Estimates for ideal, clean interfaces

Crystal; Theory; Remark; Ideal work of separation [J m⁻²]
P63/mmc Ta2GaC(0001) on Pm-3m LuMg(110); ML-predicted r2SCAN+rVV10; -; 3.47
fcc Pt(110)/NiAs-type RhTe(10-10); ML-predicted r2SCAN+rVV10; -; 2.48
orthorhombic Fe₃C(110)/cubic SrMg(110); ML-predicted r2SCAN+rVV10; -; 1.89
SiO₂(001) [I-42d]/tetragonal CaO₂(001); ML-predicted r2SCAN+rVV10; -; 0.95
tetragonal CuAl₂(101)/C49 ZrSi₂(021); ML-predicted r2SCAN+rVV10; -; 2.29
Fm-3m Ca(110) on I4/mmm BaO2(001); ML-predicted r2SCAN+rVV10; this method failed a lab check: work of separation; 3.01
Sr(001) on Sr-ended SrMoO3(001) (cubic perovskite structure); ML-predicted r2SCAN+rVV10; this method has passed no lab check, and failed one on pairs that react; 0.68
P63/mmc ZrNi3(10-10) on I-42d SiO2(101); ML-predicted r2SCAN+rVV10; this method failed a lab check: work of separation; 2.58
orthorhombic YGe₃(010)/hexagonal Tm(10-10); ML-predicted r2SCAN+rVV10; -; 3.28
R32 Ni3S2(10-11) on P63/mmc CuAlO2(10-10); ML-predicted r2SCAN+rVV10; this method failed a lab check: work of separation; 0.56
tetragonal AcOCl(001)/trigonal CaZn₂As₂(0001); ML-predicted r2SCAN+rVV10; -; 0.28
cubic Mo₃Ge(110)/orthorhombic CaAg(001); ML-predicted r2SCAN+rVV10; -; 2.34
cubic CoSi₂(111)/α-Ga(100); ML-predicted r2SCAN+rVV10; -; 1.85
Fd-3m NdPt2(110) on Fm-3m Ba2MgWO6(110); ML-predicted r2SCAN+rVV10; this method failed a lab check: work of separation; 1.88
orthorhombic ZrPtGe(001)/hexagonal MgB₂(10-10); ML-predicted r2SCAN+rVV10; -; 3.52
orthorhombic Ca₃SiO(100)/trigonal SiO₂(10-11); ML-predicted r2SCAN+rVV10; -; 2.33
hexagonal NbSe₂(0001)/fcc Cu(110); ML-predicted r2SCAN+rVV10; -; 1.59
hexagonal Hf₅Al₃N(10-10)/L12 NbIr₃(110); ML-predicted r2SCAN+rVV10; -; 5.28
orthorhombic SrZnO₂(001)/orthorhombic BaPdS₂(010); ML-predicted r2SCAN+rVV10; -; 1.19
bcc Nb(110)/monoclinic TaSe₃(10-1); ML-predicted r2SCAN+rVV10; -; 2.44
P63/mmc Re(0001) on P-3m1 Ag2BaS2(0001); ML-predicted r2SCAN+rVV10; this method failed a lab check: work of separation; 1.86
hcp Tl(10-10)/orthorhombic Ti₆Ge₅(110); ML-predicted r2SCAN+rVV10; -; 1.48
rhombohedral RbSmO₂(0001)/cubic GaSb(100); ML-predicted r2SCAN+rVV10; -; 0.41
fcc Ag(111)/cubic LaH₂(111); ML-predicted r2SCAN+rVV10; -; 1.56